Formula, Method, Remark, EWF [eV]
crystalline ZnC on amorphous ZrO2, ML-DFT-r2SCAN, a learned potential made the glass; this method failed a lab check, 3.91
AlPb on amorphous HfSiO4, ML-DFT-r2SCAN, a learned potential made the glass; this method failed a lab check, 4.09
Y3Ba in contact with a-Al2O3, ML-DFT-r2SCAN, a learned potential made the glass; this method failed a lab check, 3.28
W3Ti in contact with a-Al2O3, ML-DFT-r2SCAN, a learned potential made the glass; this method failed a lab check, 3.87
Ba3Rh on amorphous SiO2, ML-DFT-r2SCAN, a learned potential made the glass; this method failed a lab check, 2.79
BePd in contact with a-Al2O3, ML-DFT-r2SCAN, a learned potential made the glass; this method failed a lab check, 4.20
Pb3Ru on amorphous Al2O3, ML-DFT-r2SCAN, a learned potential made the glass; this method failed a lab check, 4.08
NiPt on amorphous ZrO2 with 4.5 O/nm² between them, ML-DFT-r2SCAN, a learned potential made the glass; this method failed a lab check, 5.47
Ta3Fe on amorphous HfSiO4 with 7 O/nm² between them, ML-DFT-r2SCAN, a learned potential made the glass; this method failed a lab check, 4.38
crystalline Ta3AlC4 in contact with a-SiO2, ML-DFT-r2SCAN, a learned potential made the glass; this method failed a lab check, 3.94
"largely disordered Cd3Al in contact with a-HfO2, interfacial oxygen 2 nm⁻²", ML-DFT-r2SCAN, a learned potential made the glass; this method failed a lab check, 3.98
"crystalline RuTiC2 in contact with a-Al2O3, interfacial oxygen 7 nm⁻²", ML-DFT-r2SCAN, a learned potential made the glass; this method failed a lab check, 4.81